Throughout this document, values are a machine-learned model's estimates of what the named functional would produce, not calculations or measurements. Some random noise has been added.

We consider the Y3Si5 (AlB2 type with ordered vacancies)/Ge(110) interface with the Cr_i defect (remark: an idealized interface), for which the ML-estimated r²SCAN energy of segregation (dopant at the optimal interface site minus dopant in the semiconductor) is -1.88 eV.
Note that the ML-estimated r²SCAN best-site segregation energy for Ge occupying one Si site at an interface site in the a-Ga0.9Al0.1O1.5/Si(001) stack (remark: an idealized interface; a learned potential made the glass) is -0.01 eV.
Evaluating the segregation energy (energy change on moving the dopant from inside the semiconductor to its most stable interface site) for the Co interstitial at the a-La0.6Sc0.4O1.5/SiGe(001) interface (remark: an idealized interface; a learned potential made the glass) with ML-estimated r²SCAN gives about -1.4 eV.
Next is a single Nb interstitial at the interface of Si(110) with an overlayer of YZn3 (relaxed from COD 2106397) (remark: an idealized interface), where ML-estimated r²SCAN puts the segregation energy at -1.9 eV.
The entry for the ErBi/Si(110) heterointerface hosting As on the Si sublattice (remark: an idealized interface) records the ML-estimated r²SCAN interfacial segregation energy (energy at the preferred interface site, taking the semiconductor interior as zero) as -1.7 eV.
Within the ML-estimated r²SCAN approximation, the energy of segregation (dopant at the optimal interface site minus dopant in the semiconductor) for a single Mg atom replacing Ge at the junction of Hf2Si and Ge(001) (remark: an idealized interface) takes the value about -2.15 eV.
Q: What is the ML-estimated r²SCAN segregation energy (negative when the best interface site is more stable than a site inside the semiconductor) for the Sc_i defect placed at the VSi2-on-Ge(111) interface (remark: an idealized interface)? A: about -1.75 eV.
For the segregation energy (dopant energy at the best interface site minus that inside the semiconductor) of the Au_i defect at the Ge(111) face beneath a layer of TiSi (remark: an idealized interface), ML-estimated r²SCAN yields -2.7 eV.
Going by ML-estimated r²SCAN, the dopant segregation energy for interstitial Ta placed at the a-Zr0.9Al0.1O1.95-on-Si(001) interface (remark: an idealized interface; a learned potential made the glass) should be about -0.30 eV.
Using ML-estimated r²SCAN, we find that the best-site segregation energy (interface minus semiconductor interior) for one Mg atom in place of a host Si atom at the TiAl2/Si(110) interface (remark: an idealized interface) is about -2.8 eV.
Here the interfacial dopant segregation energy for the Al_i defect at the interface of Eu on Ge(001) (remark: an idealized interface) is given by ML-estimated r²SCAN as about -3.4 eV.
With the ML-estimated r²SCAN functional, the interfacial dopant segregation energy for a single P atom replacing Si at the junction of Cr3Si (A15) and SiGe(110) (remark: an idealized interface) works out to -1.07 eV.
At the ML-estimated r²SCAN level, the segregation energy per atom (most stable interface position minus a position inside the semiconductor) for Zn on a host lattice site at an interface site in the Mg2La/Si(111) stack (remark: an idealized interface) is -1.3 eV.
ML-estimated r²SCAN minimum segregation energy (interface minus semiconductor interior, at the most favourable site) for an interface between Ti (hcp) and Ge(110) containing the Al interstitial (remark: an idealized interface): -2.7 eV.
As for Ir2Si on Ge(110) with the Ru interstitial at the interface (remark: an idealized interface), the interfacial segregation energy (energy at the preferred interface site, taking the semiconductor interior as zero) with ML-estimated r²SCAN comes out at -3.0 eV.
